Learned estimates of DFT results

formula	space group	theory	result
SSiZr2	P63/mmc	ML-r²SCAN	lowest principal unscreened plasma frequency 2.39 eV
AsIn2Ta3	P63/mmc	ML-r²SCAN	interband ε2 at 1 eV 36.1
NbO12P3Zr	R3c	ML-r²SCAN	Debye temp. (from avg. phonon frequency) 959 K
AgIn3P2Se2	P-4m2	ML-r2SCAN+rVV10	energy separation ΔE to the next valence band 0.000 eV
Al4Ir5V	P4/mmm	ML-r²SCAN	absorption cross section per unit volume of a small sphere in water from 400 to 700 nm 13.2 μm²/μm³
Ca5Mg6Ni12Y8Zn4	I4/mmm	ML-r²SCAN	T_vis of a 10 nm film 29.1 %
BiF7Ir	P21/c	ML-r2SCAN shifted to the HSE06 gap+SOC	predicted absorption onset relative to the band gap 0.012 eV
Na2ReP3Cl6F15	C2/m	ML-r2SCAN+rVV10	elastic tensor component C33 24 GPa
C24H28Br2O6	P-1	ML-r2SCAN+SOC	valence-band linear Rashba/Dresselhaus spin-splitting coefficient 0.0000 eV Å
Y2Au	Pnma	ML-r²SCAN	solar absorptance αs (opaque) 48.3 %
CdZnAsP	P212121	ML-r2SCAN+SOC	r²SCAN energy gap with spin-orbit interaction 0.72 eV
Ge2ScVY2	Cm	ML-r²SCAN	energy of the lowest plasmon mode 15.3 eV
C11H8N2OPbS	P-1	ML-r2SCAN+rVV10	theoretical density 2.63 g cm⁻³
Rh2YZn8	P-1	ML-r²SCAN	lightness (L*) 80.4
WIrZn	Pc	ML-r²SCAN	interband ε2 at 0.75 eV 26.9
HfS	Fm-3m	ML-r²SCAN	energy of cohesion 5.85 eV atom⁻¹
CaLaDyCuRh	Imm2	ML-r²SCAN	elastic tensor component C13 40 GPa
Au4Ba2Hf4Pd2Pt7	P21/m	ML-r2SCAN+rVV10	density of states at the Fermi level with spin-orbit coupling 0.363 per eV per atom
C14H20MnN2O10	P-1	ML-r2SCAN+rVV10	elastic tensor component C11 34 GPa
Cr11Ir4Ge6	C2/m	ML-r²SCAN	RMS Fermi velocity 1.86 ×10⁵ m/s
Ni2Rh3Sr	P6/mmm	ML-r²SCAN	lightness (L*) 86.4
HfIr9Sc2	P4/mmm	ML-r²SCAN	reflectivity (633 nm) 64.4 %
LaPdSn	P-62m	ML-r²SCAN	bulk modulus divided by modulus of rigidity 2.16
Ca2La7Mg12Sc4Y2	P4	ML-r²SCAN	width of the energy range where the principal components of Re ε differ in sign 0.000 eV
Y5Ir2Bi	I4/mcm	ML-r²SCAN	elastic anisotropy (universal index) 1.14
Ag3Ga3IrRh2	P-62m	ML-r²SCAN	real part of the dielectric function at 633 nm -3.8
AlCa3Pd8	R3m	ML-r²SCAN	real part of the dielectric function at 633 nm -6.6
Au2Ba8Ni	Cm	ML-r²SCAN	RMS Fermi velocity 2.17 ×10⁵ m/s
BiLaO6Ru	P222	ML-r2SCAN and HSE06	piezoelectric voltage constant g33 maximized over crystal orientation 12 mV m/N
Sb (0001)/TiSi-ended Ti5Si3 (10−11) (Mn5Si3 structure)	-	ML-r2SCAN+rVV10	interface distance d_int 1.57 Å
AuTi5Zr6	Immm	ML-r²SCAN	interband ε2 at 0.75 eV 58
Bi3Ge3La8	C2	ML-r2SCAN+rVV10	transverse acoustic velocity 1.94 km s⁻¹